Machine-learning estimates, not calculations

1. γ′-Cu3Al(021)/1T-PtTe2(0001) interface: ML-predicted r²SCAN+rVV10 work of separation 1.1 J/m²